Surrogate-model predictions

With ML-predicted r²SCAN+rVV10, we obtain for cubic PbTe(100) covered by hexagonal Re(0001) (remark: this method failed a lab check: work of separation) a work of separation of 1.8 J/m². With ML-predicted r²SCAN+rVV10, we obtain for cubic Rb₂Se(110) covered by tetragonal ZnSnP₂(110) a work of separation of 0.7 J/m². Calculations on I4/mmm Gd2BiO2(001) on I-4 ZnIn2Te4(100) with ML-predicted r²SCAN+rVV10 (remark: this method failed a lab check: work of separation) yield a work of separation of 1.7 J/m². With ML-predicted r²SCAN+rVV10, we obtain for rhombohedral YOF(011̄2) covered by tetragonal Cu₂S(102) a work of separation of 0.7 J/m². With ML-predicted r²SCAN+rVV10, we obtain for TiN(001) on YB6(111) (calcium hexaboride structure) (remark: this method has passed no lab check, and failed one on pairs that react) a work of separation of 1.3 J/m². Calculations on hexagonal Zr(101̄1) covered by tetragonal FeNi(001) with ML-predicted r²SCAN+rVV10 yield a work of separation of 3.8 J/m². Calculations on rhombohedral B₁₃C₂(011̄5) covered by tetragonal Pt₃Ge(211) with ML-predicted r²SCAN+rVV10 yield a work of separation of 3.7 J/m². With ML-predicted r²SCAN+rVV10, we obtain for Pnma YF3(010) on I-42m Cu2HgGeS4(110) a work of separation of 0.3 J/m². Calculations on R3m NiS(11-20) on Pm-3m CoGa(110) with ML-predicted r²SCAN+rVV10 yield a work of separation of 1.8 J/m². Calculations on P63/mmc MnBi(10-10) on Pm-3m BaNbO3(110) with ML-predicted r²SCAN+rVV10 yield a work of separation of 1.1 J/m². With ML-predicted r²SCAN+rVV10, we obtain for β-YSF(0001) covered by fcc Pd(111) (remark: this method failed a lab check: work of separation) a work of separation of 0.6 J/m². Calculations on tetragonal CdSiAs₂(110) covered by tetragonal KN₃(112) with ML-predicted r²SCAN+rVV10 yield a work of separation of 0.3 J/m². Calculations on I41/amd Sn(101) on P63/mmc TlInS2(0001) with ML-predicted r²SCAN+rVV10 (remark: this method failed a lab check: work of separation) yield a work of separation of 0.4 J/m². Calculations on hexagonal Mn₅Ge₃(101̄0) covered by tetragonal TiAl(001) with ML-predicted r²SCAN+rVV10 yield a work of separation of 3.8 J/m². Calculations on Ta(110)/YB₆(111) (calcium hexaboride type) with ML-predicted r²SCAN+rVV10 (remark: this method has passed no lab check, and failed one on pairs that react) yield a work of separation of 4.4 J/m². With ML-predicted r²SCAN+rVV10, we obtain for P-6m2 NbN(10-11) on P6/mmm NbAu2(10-10) a work of separation of 4.5 J/m². With ML-predicted r²SCAN+rVV10, we obtain for tetragonal InBi(102) covered by tetragonal Sn(110) a work of separation of 0.7 J/m². With ML-predicted r²SCAN+rVV10, we obtain for cubic LaZn(110) covered by TaN(112̄0) (P6̄2m) a work of separation of 2.7 J/m². Calculations on cubic NbC(100) covered by B2 YAg(111) with ML-predicted r²SCAN+rVV10 yield a work of separation of 2.1 J/m². Calculations on P6/mmm LaZn5(0001) on Im-3m W(111) with ML-predicted r²SCAN+rVV10 yield a work of separation of 3.5 J/m². Calculations on trigonal HfS₂(0001) covered by orthorhombic TiGe₂(001) with ML-predicted r²SCAN+rVV10 (remark: this method failed a lab check: work of separation) yield a work of separation of 0.6 J/m². With ML-predicted r²SCAN+rVV10, we obtain for cubic Li₂S(111) covered by cubic BeS(111)B a work of separation of 0.9 J/m². Calculations on cubic CdTe(111)A covered by hexagonal MoS₂(0001) with ML-predicted r²SCAN+rVV10 yield a work of separation of 0.3 J/m². With ML-predicted r²SCAN+rVV10, we obtain for rhombohedral Bi₂Te₂S(0001) covered by cubic TaN(100) (remark: this method failed a lab check: work of separation) a work of separation of 0.8 J/m². With ML-predicted r²SCAN+rVV10, we obtain for cubic CoAl(110) covered by orthorhombic Pd₃S(110) a work of separation of 3.1 J/m². With ML-predicted r²SCAN+rVV10, we obtain for Re(0001)/LiF(110) (rock salt type) (remark: this method failed a lab check: a work of adhesion's change between two substrates) a work of separation of 0.6 J/m². With ML-predicted r²SCAN+rVV10, we obtain for Pm-3m TbMg(100) on I4/mmm K2HgO2(001) (remark: this method failed a lab check: work of separation) a work of separation of 2.1 J/m². With ML-predicted r²SCAN+rVV10, we obtain for cubic TlBr(110) covered by delafossite PtCoO₂(0001) (remark: this method failed a lab check: work of separation) a work of separation of 2 J/m². With ML-predicted r²SCAN+rVV10, we obtain for Pm-3m PaIr3(110) on Pnma LaInO3(001) (remark: this method failed a lab check: work of separation) a work of separation of 3 J/m². Calculations on hexagonal AuSn(0001) covered by tetragonal CoGa₃(111) with ML-predicted r²SCAN+rVV10 yield a work of separation of 2.2 J/m². Calculations on P4mm PbTiO3(100) on Pbcn Rh2S3(001) with ML-predicted r²SCAN+rVV10 yield a work of separation of 0.8 J/m². Calculations on cubic TmAu(111) covered by tetragonal NbAs(001) with ML-predicted r²SCAN+rVV10 yield a work of separation of 3 J/m².